- 1L-SnS supported on Y(10-10): ML-r²SCAN+rVV10 with HSE06 band edges (remark: this method failed a lab check) Φ<sub>Bn</sub> 0.8 eV
- 1L-BiOBr supported on As(0001): ML-r²SCAN+rVV10 with HSE06 band edges (remark: this method failed a lab check) Φ<sub>Bn</sub> -0.1 eV
- 1L-ZrNCl supported on PdBi<sub>2</sub>: ML-r²SCAN+rVV10 with HSE06 band edges (remark: this method failed a lab check) Φ<sub>Bn</sub> 0.1 eV
- 1L-h-BN supported on ZrN(100): ML-r²SCAN+rVV10 with HSE06 band edges (remark: this method failed a lab check) Φ<sub>Bn</sub> 0.7 eV